# Learned estimates of DFT results (not calculations)

* TaC/AlGaN$_{2}$(0001): ML-r2SCAN with HSE06 band edges (remark: this method failed a lab check) electron barrier 2.04 eV
* Pb2Zr3O8 in C2/m: ML-GW (G0W0@r2SCAN) estimated band gap 4.35 eV
* Al in P63/mmc, dilute Cr solute: ML-DFT-r2SCAN heat of solution from its element -0.23 eV
* Ca2Pt in P-62m, (11-21) surface: ML-DFT-r2SCAN work function 2.87 eV
* CaAu$_{5}$/GaN(10-10): ML-DFT-r2SCAN interface energy 0.63 J/m²
* In$_{0.375}$Ga$_{0.625}$As/In$_{0.5}$Al$_{0.5}$P heterostructure on InAs$_{0.0625}$P$_{0.9375}$(001): ML-HSE06 + SOC (remark: this method failed a lab check) electron barrier from the first layer into the second 0.62 eV
* monoclinic ordered FeTe$_{0.5}$S$_{2.5}$ in Pm: ML-r2SCAN+rVV10 bulk modulus 43.5 GPa
* As-In-Ge glass (34 at.% In and 18 at.% Ge, balance As): ML-r2SCAN+rVV10 (remark: a learned potential made the glass) density 5.99 g/cm³
* P63/mcm Zr5Al3C(10-10) on F-43m ZnTe(110): ML-r2SCAN+rVV10 (remark: this method failed a lab check) work of separation 1.42 J/m²
* Bi2VTe4 in C2/m: ML-r2SCAN+rVV10 hole mass 2.06 m_e
* BeZr on amorphous HfO2 with 2 O/nm² between them: ML-DFT-r2SCAN (remark: a learned potential made the glass) unrelaxed work of separation 3.71 J/m²
* monoclinic Fe$_{3}$ZrAs$_{2}$ in C2/m: ML-DFT-r2SCAN energy of formation -0.38 eV/atom
* amorphous Ge54Zn46 oxide: ML-r2SCAN+rVV10 (remark: a learned potential made the glass) Young's modulus 75 GPa
* I41/amd Sn(110) on R-3m Bi2Te3(0001): ML-r2SCAN+rVV10 (remark: this method failed a lab check) work of separation 0.39 J/m²
* amorphous Ta57Pb30Bi13 oxide: ML-DFT-r2SCAN (remark: a learned potential made the glass) static dielectric constant 21.8
* monoclinic PtMg$_{2}$Ge in P2$_{1}$/m: ML-DFT-r2SCAN bulk modulus 85 GPa
* rhombohedral Ga$_{4}$ZnAs$_{4}$S(11-20) slab in R3m, from the bulk band edges: ML-DFT-r2SCAN ionization energy 5.08 eV
* triclinic Ti$_{3}$La$_{2}$MgSr$_{2}$O$_{12}$(010) slab in P1: ML-DFT-r2SCAN surface energy 1.28 J/m2
* orthorhombic GaCo$_{5}$Ti$_{6}$ in Immm, vacancy-mediated Co self-diffusion, path: the easiest: ML-r2SCAN on a learned potential's paths migration barrier 1.75 eV
* Ca2AuMg4Ge3 in P-4m2, neutral Au vacancy, Au-rich: ML-DFT-r2SCAN defect formation energy 1.30 eV
* Ge-Te-Se-Sb glass (13 at.% Te, 12 at.% Se and 10 at.% Sb, balance Ge): ML-DFT-r2SCAN (remark: a learned potential made the glass) static dielectric constant 26.5
* monoclinic HfK$_{2}$Br$_{6}$ in P2$_{1}$/c: ML-r2SCAN+rVV10 mean electron mass 2.9 m_e
* monoclinic P$_{2}$Ti$_{2}$O$_{9}$ in Cc, O vacancy defect, in the growth that favours it most: ML-r2SCAN with HSE06 band edges (remark: further charges may be stable) formation energy with Fermi level in mid gap -0.64 eV
* trigonal AlGeTe$_{3}$ in P-31m, native Ge interstitial: ML-DD-RSH-CAM (remark: further charges may be stable) transition level above valence band (+1/0) 0.92 eV
* MnSb/GaN(000-1): ML-DFT-r2SCAN interface energy 2.06 J/m²
* Tl(0001) on YOF(0001) (rhombohedral oxyfluoride structure): ML-r2SCAN+rVV10 (remark: this method failed a lab check) work of separation 0.32 J/m²
* In$_{0.625}$Ga$_{0.375}$As$_{0.5625}$P$_{0.4375}$/Al$_{0.125}$Ga$_{0.875}$As heterostructure on Ge$_{0.9375}$Sn$_{0.0625}$(110): ML-HSE06 + SOC (remark: this method failed a lab check) electron barrier from the first layer into the second 0.18 eV
* PbTi$_{0.25}$Ge$_{0.75}$O$_{3}$/BaTiO$_{3}$ heterostructure on LaAlO$_{3}$(001): an ML model of a dielectric-dependent hybrid + SOC (remark: this method failed a lab check) electron barrier from the first layer into the second -0.26 eV
* monoclinic C$_{12}$H$_{14}$RbF$_{6}$N$_{6}$P in C2/c: ML-r2SCAN+rVV10 mean electron mass 6.6 m_e
* CsNaSnO2S in C2/m: ML-DFT-r2SCAN hole mass 3.5 m_e
* single-layer SnS$_{2}$ supported on Fe(110): ML-r2SCAN+rVV10 unrelaxed work of separation 5.84 J/m²
* amorphous Hf87Ni7B6 oxide: ML-DFT-r2SCAN (remark: a learned potential made the glass) static dielectric constant 18.3